Neural-network predictions for possibly hypothetical materials.

| Crystal | Symmetry | System | Method | Remark | Result |
|---|---|---|---|---|---|
| Co6MoNb | #187 | (0001) slab | ML-DFT (r2SCAN) | - | work function 4.9 eV |
| Pb3B2S6 | #15 | silicon dopant on a boron site (SiB) | ML-r2SCAN with HSE06 band edges | further charges may be stable | transition level above valence band (+1/0) 1.7 eV |
| MgAt2 | P-3m1 | - | ML-hybrid DFT (HSE06) | - | predicted band gap 3.1 eV |
| V2ScYO8 | #119 | - | ML-r2SCAN+U | - | formation energy -3.1 eV per atom |
| antimony(0001) in contact with polar orthorhombic hafnia-type zirconia(100) | - | - | ML-r2SCAN+rVV10 with HSE06 band edges | - | electron barrier 1.7 eV |
| Hg dissolved in Co (hcp) at 850 K | - | - | ML-DFT (r2SCAN) | - | free energy of segregation to grain boundaries -0.6 eV |
| amorphous Zn0.62Ge0.19W0.1Zr0.09O1.48 | - | - | ML-r2SCAN with HSE06's shift | a learned potential made the glass; this method failed a lab check | predicted Tauc gap 3.8 eV |
| MgZn3S4 | #215 | - | ML-r2SCAN+rVV10 | without LO-TO splitting | highest zone-center phonon 365 cm⁻¹ |
| Eu2MnH5 | I4mm | - | ML-DFT (r2SCAN) | - | predicted band gap 0.0 eV |
| amorphous Sb34Te33Se33 | - | - | ML-r2SCAN with HSE06's shift | a learned potential made the glass; this method failed a lab check | predicted Tauc gap 0.8 eV |
| AgMg(110) in contact with magnesium orthosilicate (100) | - | - | ML-r2SCAN+rVV10 with HSE06 band edges | - | electron barrier 2.5 eV |
| bismuth oxychloride monolayer/AuIn2(111) | - | - | ML-r2SCAN+rVV10 with HSE06 band edges | this method failed a lab check | electron barrier -0.3 eV |
| Ir5Ge3 | #15 | migration of the iridium vacancy, path: the easiest | ML-r2SCAN on a learned potential's paths | - | migration barrier 2.3 eV |
| ZnBa3O4 | #167 | - | ML-DFT (r2SCAN) | - | hole mass 2.0 m_e |
| Na2Ca3Si5P4O24 | C2/c | - | ML-DFT (r2SCAN) | - | electronic permittivity 2.5 |
| La0.7Ta0.3O1.8/Ga2AsSb | - | - | ML-r2SCAN with hybrid band edges | a learned potential made the glass; this method failed a lab check | electron barrier 2.5 eV |
| Rh(111) on Al2O3(100) (β-gallia structure) | - | - | ML-r2SCAN+rVV10 with HSE06 band edges | - | electron barrier 3.0 eV |
| ZrMg6O8 | #225 | Zr–Mg exchange defect, charge: 0 | ML-DFT (r2SCAN) | - | energy to exchange two nearby atoms 1.3 eV |
| amorphous Sb0.59As0.21Te0.2 | - | - | ML-r2SCAN+D3 | a learned potential made the glass | formation energy 0.0 eV/atom |
| Al3TbCl12 | #151 | - | ML-r2SCAN+rVV10 | - | formation energy -2.0 eV per atom |
| Hf3Ti6In9Ni12Ir8 | P4/mmm | (101) surface | ML-DFT (r2SCAN) | - | work function 4.3 eV |
| NiNb3C | #115 | (111) slab | ML-DFT (r2SCAN) | - | surface energy 2.6 J/m² |
| NbInBr3 | #148 | - | ML-DFT (r2SCAN) | - | predicted band gap 0.5 eV |
| Al2Y3La8N6O2 | #187 | (20-21) slab | ML-r2SCAN+rVV10 | - | surface energy 1.1 J/m² |
| ZnPdBr4 | Cmmm | - | ML-DFT (r2SCAN) | - | electron effective mass 1.0 electron masses |
| TiHg3La2Ca3F18 | #1 | - | ML-PBE0 | - | predicted band gap 3.3 eV |
| amorphous aluminum silicon oxynitride (Al0.52Si0.48O1.079N0.441) | - | - | ML-DFT (r2SCAN) | a learned potential made the glass | static dielectric constant 8 |
| tetragonal MgAs4(100)/rhombohedral indium monoselenide (0001) interface | - | - | ML-r2SCAN+rVV10 | this method failed a lab check | work of separation 0.2 J/m² |
| NH4TcO4 | #88 | - | ML-r2SCAN+rVV10 | - | electron effective mass 4 electron masses |
| Pd2N2F | #139 | (001) slab | ML-DFT (r2SCAN) | - | adsorption energy of S by r2SCAN -0.1 eV |
| PbHf0.25Sn0.75O3/Sr0.5Ca0.5Hf0.75Sn0.25O3 interface on a (001) BaSn0.5Ge0.5O3 substrate | - | - | an ML model of a dielectric-dependent hybrid+SOC | this method failed a lab check | electron barrier from the first layer into the second 2.2 eV |
| Cu4As | I4/m | - | ML-DFT (r2SCAN) | - | plasma frequency 6.2 eV |